Predictions of a model fitted to DFT for possibly hypothetical materials (not simulated directly)

With ML-GW (G0W0 from r²SCAN), we obtain for MnGeO4 (Cmcm, #63) an estimated band gap of 2.66 eV.
With ML-DFT-HSE06, we obtain for NaFeAlH6 (P-3m1, #164) an estimated band gap of 3.57 eV.
With ML-DFT-HSE06, we obtain for BaMoO3F2 (Pmn2_1, #31) an estimated band gap of 4.88 eV.
With ML-DFT-HSE06, we obtain for ordered ZnCr2Te0.5Se3.5 (R3, #146) an estimated band gap of 0.76 eV.
Calculations on Mo3CoSi3 (C2/m, #12) with ML-DFT-HSE06 yield an estimated band gap of 0.00 eV.
With ML-DFT-HSE06, we obtain for Sr2FeRuN6 (Pn-3, #201) an estimated band gap of 0.48 eV.
With ML-DFT-HSE06, we obtain for C34H32Mg2O4 (P-1, #2) an estimated band gap of 3.79 eV.
With ML-DFT-HSE06, we obtain for CrSiSe3 (R-3, #148) an estimated band gap of 1.81 eV.
Calculations on FrUCl6 (R-3m, #166) with ML-DFT-HSE06 yield an estimated band gap of 3.44 eV.
Calculations on Al5O6N (P63mc) with ML-evGW0 yield an estimated band gap of 7.65 eV.
Calculations on CaW2MoN6 (P6_3/mmc, #194) with ML-DFT-HSE06 yield an estimated band gap of 1.43 eV.
Calculations on SiMn2(PO4)3 (P1, #1) with ML-DFT-HSE06 yield an estimated band gap of 2.10 eV.
Calculations on GaPO3 (P-42_1c, #114) with ML-DD-RSH-CAM with spin-orbit coupling yield an estimated band gap of 5.71 eV.
With ML-DD-r²SCANH with spin-orbit coupling, we obtain for GaCdAsSe (Pnma) an estimated band gap of 1.25 eV.
With ML-DFT-HSE06, we obtain for Cs9K3Ca2Ag6H22 (R3m) an estimated band gap of 3.34 eV.
Calculations on RbTlSiS3 (C2/m, #12) with ML-DFT-HSE06 yield an estimated band gap of 3.19 eV.
With ML-DFT-HSE06, we obtain for Rb2LaYMg2Se6 (Cmcm) an estimated band gap of 3.10 eV.
With ML-DFT-HSE06, we obtain for NiIr3P2 (Ibam) an estimated band gap of 0.00 eV.
Calculations on ordered PbZr0.125Ti0.875Se4 (Fmm2, #42) with ML-DFT-HSE06 yield an estimated band gap of 0.74 eV.
With ML-DFT-HSE06, we obtain for ordered Ba0.5Sr0.5Hf2TiO7 (P-1, #2) an estimated band gap of 4.84 eV.
With ML-DFT-HSE06, we obtain for La3MoSi6O18 (P3, #143) an estimated band gap of 3.74 eV.
Calculations on BeMg2Nb2O8 (C2/c) with ML-DFT-HSE06 yield an estimated band gap of 5.28 eV.
With ML-DD-r²SCANH with spin-orbit coupling, we obtain for ordered Cs0.5Rb0.5SbOF4 (Pnma, #62) an estimated band gap of 8.71 eV.
With ML-DFT-HSE06, we obtain for LaTaON2 (Ima2, #46) an estimated band gap of 1.97 eV.